Estimates, from a fitted model

Columns: ML-estimated mean atomic volume [Å³]; ML-estimated bulk modulus [gigapascals]; ML-estimated thermal expansion coefficient α [ppm/K]
CeMn12 13.83 110 16.3
B2Fe2H2OF10 11.23 35.6 17.0
intermetallic CaAl₃ 20.6 59 17.6
B₂Ca₂H₁₂O₁₂Zn (P1̄) 8.48 48.9 19.2
MgAlNdO₄ (magnesium aluminum neodymium oxide) 10.97 165 9.2
Ca₂KP₂S₈ 24.0 28.9 18.7
TmGe2Pt2 17.87 148 11.9
CeReI (cerium rhenium iodide) 28.9 39.1 14.9
MgTa₃Zn₂O₈ (magnesium tantalum zinc oxide) 12.00 158 8.5
Nb₅Dy₉O₅ (niobium dysprosium oxide) 19.22 106 9.1
BiOPPb₄ 26.8 42.5 18.3
Lu3Ge4Rh4 17.18 149 11.1
Rb3Sn7BBr20 33.2 12.9 33.5
C7H10O4Mo2 10.48 13.4 25.0
Zn₂LaNbN₄ (zinc lanthanum niobium nitride) 13.92 128 8.5
intermetallic Yb₀.₉₅Mn₀.₀₅Al₁₀Os₂ 16.25 125 11.4
BaH₄Hg₄O₆ 14.97 33.3 19.5
C₆F₇I₄NSb 21.9 7.9 27.8
Pr2ZnAg3 22.7 63 16.3
intermetallic HoSc₂ 27.0 50 10.1
Dy₂O₇RuSb (Fd3̄m) 12.19 187 6.8
Ta2AgPd7Pt16 15.04 246 9.9
F₄H₅InNSe 11.32 24.8 26.1
NaPb₂Br₅ (sodium lead bromide) 30.1 18.0 34.0
CrH6C6BrO2 11.87 14.1 24.3
CF₄NiRb 14.23 39.7 22.0
Ag₂SrSnS₄ (silver strontium tin sulfide) 23.6 40.4 14.8
SrZnNiH₄ (strontium zinc nickel hydride) 11.22 49.1 18.8
Pr4Te3O4 22.3 74 12.6
intermetallic SrMg₆ 27.3 31.7 21.4
NaNiSO4F 11.50 64 16.1
Hf4Ni2O (Fd-3m) 15.66 175 8.9